# Properties predicted by machine learning for known or invented materials

B2 Co1 Cr1 Ni1 (space group Fm-3m, no. 225)
functional: ML-DFT-r2SCAN
solar absorptance at zero transmittance: 41.6 %

N (space group Fd-3m, no. 227), (110)-oriented surface, from the bulk band edges
functional: ML-DFT-r2SCAN
electron affinity: 1.48 eV

Ga1 S1 Se1 V1 (space group I2₁2₁2₁, no. 24), sulfur-site vacancy, at the allowed chemical potentials that minimize its formation energy
functional: ML-r2SCAN with HSE06 band edges
remark: further charges may be stable
formation energy in the +2 charge state with the Fermi level at the valence band maximum: 1.46 eV

B14H8I2N4 (space group P21/c)
functional: ML-r2SCAN+rVV10 shifted to the HSE06 gap
optical anisotropy Δn (589 nm): 0.186

Fe1 O5 Sc1 Ta1 (space group Cc, no. 9), T/K = 300
functional: ML-r2SCAN+U
100 × κ_C/(κ_P + κ_C): 10.7

MgNi3Ga2 (space group P-3m1)
functional: ML-DFT-r2SCAN
imaginary part of the interband dielectric function at 5 eV: 8.9

Au4 Ge3 In1 Sr2 (space group P-4m2, no. 115)
functional: ML-DFT-r2SCAN
highest plasma frequency ω_p in any direction: 5.36 eV

C2 La3 N3 Rh2 (space group I4/mmm, no. 139)
functional: ML-DFT-r2SCAN
imaginary part of the interband dielectric function at 0.75 eV: 10.0

GaGeO3 (space group P-31m)
functional: ML-DFT-r2SCAN
highest Γ-point LO phonon wavenumber: 794 cm^-1

Cl6 Cs1 Na1 Se1 (space group P-31c, no. 163)
functional: ML-r2SCAN+rVV10
electron effective mass along c: 4.8 mₑ

Sr6AuHf (space group P-31c)
functional: ML-DFT-r2SCAN
universal anisotropy factor A_U: 0.46

Fe3NiGe2 (space group P-6m2)
functional: ML-DFT-r2SCAN
optical reflectivity R at 550 nm: 52.9 %

Bi2NiMnO6 (space group C2/c)
functional: ML-r2SCAN+U shifted to the HSE06 gap
zero-frequency electronic refractive index: 2.64

Fm-3m ScB12(100) on Pm-3m BaNbO3(100)
functional: ML-r2SCAN+rVV10
interfacial contact potential: 2.55 eV

Ca3 Sc1 Zn12 (space group P-3m1, no. 164)
functional: ML-DFT-r2SCAN
bulk resistivity times mean free path along the axis where the product is largest: 17.7 ×10⁻¹⁶ Ω m²

Au1 Rh1 Sn4 (space group P-4m2, no. 115)
functional: ML-DFT-r2SCAN
optical reflectivity R at 650 nm: 61.1 %

Cu1 Ga6 In2 (space group Cmmm, no. 65)
functional: ML-DFT-r2SCAN
optical reflectivity R at 550 nm: 84.5 %

Mg4 Ni3 Rh1 (space group R-3m, no. 166)
functional: ML-DFT-r2SCAN
highest plasma frequency ω_p in any direction: 4.83 eV

Nb2 O9 Si1 Sn3 (space group P4₂/mnm, no. 136)
functional: ML-r2SCAN+U
elastic constant C33: 152 GPa

Ni1 Pd6 Se4 (space group P2₁, no. 4)
functional: ML-r2SCAN+rVV10
F_vib(100 K): 21.1 meV/atom

Bi3 Rh3 Sn15 Te14 (space group R3m, no. 160)
functional: ML-r2SCAN+rVV10
imaginary part of the interband dielectric function at 3 eV: 19.4

Br6 Fe1 Rb1 Tl2 (space group R-3, no. 148)
functional: ML-r2SCAN+U+rVV10
basal-plane hole effective mass: 2.27 mₑ

Y6Sc2Sn3S14 (space group P3m1)
functional: ML-r2SCAN+rVV10
heat of formation with spin-orbit effects included: -1.92 eV atom⁻¹

KTl2Ga3F12 (space group R-3m)
functional: ML-r2SCAN shifted to the HSE06 gap
ordinary index n_o at 589 nm (E ⊥ c): 1.57